Surrogate-model predictions

According to surrogate r2SCAN, B migration by the interstitial mechanism in SiO2 [P3221] (α-quartz, charge +1) has a migration barrier of 1.69 eV.